Rough figures, taken from calculations and perturbed at random

Formula  Space group  Case  Method  Remark  Result
cubic Sc₂O₃  Ia3̄  diffusion of interstitial tungsten, bixbyite, +6 charge state  approximate r2SCAN  r2SCAN's barrier changed by -1.05 eV from the smaller supercell to the larger, so it may not be converged in the cell's size; In r2SCAN a form with the displaced host atom further from the guest, or the host further rearranged, lies up to 1.3 eV below the lowest compact form  migration barrier (in all three dimensions) 2.63 eV
cubic Ni  Fm3̄m  niobium–vacancy pair moving on the nickel sublattice, fcc  approximate r2SCAN  -  migration barrier (in all three dimensions) 1.63 eV
diamond cubic Si  Fd3̄m  S(Si)–In(Si) pair  approximate HSE06  -  binding energy (positive if they attract) (between neutral defects) 2.07 eV
beta-Ga₂O₃  C2/m  Mg(Ga)–Fe(Ga) pair  approximate HSE06  -  binding energy (positive if they attract) (Fe_Ga(0) + Mg_Ga(0) → Fe_Ga–Mg_Ga(0)) 0.41 eV
Y2O3  Ia-3  H migration by the interstitial mechanism, bixbyite, charge -1  approximate r2SCAN  The lowest form's or the saddle's largest moves, in the smaller cell and then in HSE06, add up to over 0.8 Å, so HSE06's value is less sure  migration barrier (in all three dimensions) 1.78 eV
2H-WSe2  P63/mmc  Cl on Se's site next to interstitial H  approximate HSE06  -  binding energy (positive if they attract) (Cl_Se(0) + H_i(0) → Cl_Se–H_i(0)) 0.43 eV
zinc-blende CdTe  F-43m  Na on Cd's site next to a vacancy of Te  approximate HSE06  -  binding energy (positive if they attract) (between neutral defects) 1.61 eV
α-Al2O3  R-3c  C on Al's site next to Ga on Al's site  approximate HSE06  C_Al–Ga_Al(-4) has rearranged away from the named sites; the host may rearrange around C_Al–Ga_Al(-4); C_Al–Ga_Al(-4) may not be converged; C_Al–Ga_Al(-5) can rearrange into a lower defect; C_Al–Ga_Al(-5) has rearranged away from the named sites; the host may rearrange around C_Al–Ga_Al(-5); some electrons of C_Al–Ga_Al(-5) may be the host's own; C_Al–Ga_Al(-5) may not be converged  transition level above valence band (-4/-5) 7.57 eV
wurtzite BeO  P6₃mc  V(O)–V(Be) pair  approximate HSE06  -  transition level below conduction band (0/-1) 4.1 eV
monoclinic HfO2  P21/c  In on Hf's site next to N on O's site  approximate HSE06  -  transition level above valence band (+1/-2) 2.63 eV
α-quartz GeO₂  -  Al(Ge)–Al(Ge) pair  approximate HSE06  -  transition level below conduction band (-1/-2) 1.99 eV
cubic BN  -  S(N)–Mg(B) pair  approximate HSE06  -  binding energy (positive if they attract) (Mg_B(-1) + S_N(+1) → Mg_B–S_N(0)) 0.13 eV